Please note that all values here are machine-learned estimates of the indicated method's results, not actual calculations or measurements. Some random noise has been added.

ML-estimated HSE06 predicts the binding energy (cost of moving the two defects far apart, all species neutral) for interstitial Au with substitutional Sn on the Ge site as its nearest neighbour in SiGe to be 0.1 eV.
The segregation energy per dopant atom that ML-estimated r2SCAN assigns to Ni at an interstitial site at the interface of Ge(001) with an overlayer of Ni2Ge (Co2Si type) (remark: an idealized interface) is -1.54 eV.
If you need the defect-pair binding energy for Si on the Se sublattice adjacent to the Ge-on-Mo substitution in monolayer MoSe2 (remark: all defects neutral), ML-estimated HSE06 gives 1.7 eV.
Turning to the 1NN complex of Fe on the Ge sublattice with the H interstitial in SiGe (F-43m), the ML-estimated HSE06 complex binding energy (sum of the two neutral formation energies minus that of the neutral pair) amounts to 2.24 eV.
Within the ML-estimated r2SCAN approximation, the interface segregation energy (referenced to the dopant inside the semiconductor, negative if the best interface site attracts it) for the Nb5Si3/SiGe(001) heterointerface hosting interstitial Mo (remark: an idealized interface) takes the value -2.9 eV.
The ML-estimated HSE06 functional places the neutral complex binding energy for the 1NN complex of Zn on the Zr sublattice with the Sb-on-Zr substitution in monoclinic ZrO2 at about 4.6 eV.
As for an interstitial Pt atom at the interface between RhSi (FeSi type) and Si(110) (remark: an idealized interface), the bulk-to-interface transfer energy (dopant energy at the best interface site minus that in the semiconductor) with ML-estimated r2SCAN comes out at -2.32 eV.
As for Rh(111) on MnP-type PtSi(011) with 3.2e14 O atoms per square centimetre trapped beneath the film (remark: not checked against measurements), the relaxed interfacial work of separation with ML-estimated r2SCAN comes out at 1.97 J/m².
For a system consisting of the nearest-neighbour configuration of the Sb_S substitutional defect and Mn at an interstitial site in MoS2 (P63/mmc), the ML-estimated HSE06 pair dissociation energy (energy needed to split the neutral pair into isolated neutral defects) is 0.9 eV.
[ML-estimated r2SCAN+rVV10] The film-substrate work of separation (including relaxation, with the impurity remaining on the surface where it is more stable) for Al(001)/rock salt-type LiF(001) with 5.6 atoms/nm² of Mg between film and substrate (remark: this method failed a lab check: a work of adhesion's change between two substrates) is about 0.41 J/m2.
The ML-estimated r2SCAN number for the segregation energy (best interface site versus semiconductor bulk, negative values favour pile-up) of an extra Pd atom between lattice sites at the boundary between Si(001) and a film of PtGe2 (remark: an idealized interface) is -1.41 eV.
With ML-estimated r2SCAN, the interfacial segregation energy for the Nb_i defect placed at the ErSi-on-Ge(110) interface (remark: an idealized interface) is -2.7 eV.
The value we adopt for the ML-estimated HSE06 interstitial trapping energy (energy before capture minus energy after, neutral charge states throughout) of one Au atom in an interstitial position attached to a vacancy decorated with two N on adjacent substitutional sites in silicon is about 3.8 eV.
The ML-estimated HSE06 result for the overall cluster binding energy (all species neutral, positive when more stable than the fully separated parts) of the MgZnV complex in silicon is 4.7 eV.
The binding energy (separated minus paired, all defects neutral) for a complex of a vacancy left by a missing Al atom and vanadium on the Al sublattice at nearest-neighbour separation in θ-Al2O3, according to ML-estimated HSE06, is 5.61 eV.
The neutral binding energy (referenced to the two isolated neutral defects, positive if pairing is favoured) that ML-estimated HSE06 assigns to the H_O substitutional defect adjacent to the H interstitial in GeO2 (P42/mnm) is about 1.2 eV.
